Machine-learning estimates, not calculations

the rutile-type OsO2(110)–Os(0001) interface was studied in ML-r2SCAN+rVV10 (remark: this method has passed no lab check, and failed one on pairs that react), where its work of separation equals 2.57 J/m².